1. monoclinic As5Tm [No. 11]: ML-DFT (r2SCAN) (remark: without LO-TO splitting) highest-frequency Γ mode without LO–TO splitting 277 1/cm